Approximate values from a learned model for possibly hypothetical materials.

Y2RuPt3Ge4 [C2/m] by ML-r2SCAN → ħω_p 3.6 eV
Au2NiIn intermetallic [P63/mmc, #194] by ML-r2SCAN → ħω_p 6.0 eV
Co3AlHf4 intermetallic [R-3m, #166] by ML-r2SCAN, from the Fermi surface → mean plasma frequency 2.5 eV
Y3Ir3Li intermetallic [Cmcm, #63] by ML-r2SCAN → ħω_p 2.7 eV
CuPt3 intermetallic [Pmmm, #47] by ML-r2SCAN → ħω_p 6.5 eV
Ni5SiBi [Pm, #6] by ML-r2SCAN → ħω_p 3.4 eV
Ba2CuRuSi2 (barium copper ruthenium silicide) [P-4m2, #115] by ML-r2SCAN+rVV10 → ħω_p 2.7 eV
MnAu6Zn intermetallic [Cmcm, #63] by ML-r2SCAN → ħω_p 5.8 eV
Y4Mn3FeGe8Rh4 [P63/mmc, #194] by ML-r2SCAN → ħω_p 2.1 eV
Al2Tl12Bi9Sb (aluminum thallium bismuth antimonide) [Cmmm, #65] by ML-r2SCAN+rVV10 → ħω_p 3.6 eV
Ti4SnSe8 [R-3m] by ML-r2SCAN → ħω_p 1.9 eV
Y4PC3SeS2 [P2/c, #13] by ML-r2SCAN → Drude plasma frequency calculated with r2SCAN 2.4 eV